ML estimates for possibly hypothetical materials (not simulated directly):

Within ML-DFT (r2SCAN), ScGaRhPd in Pmmm is found to have a wavelength of the dip in reflectivity of 523 nm.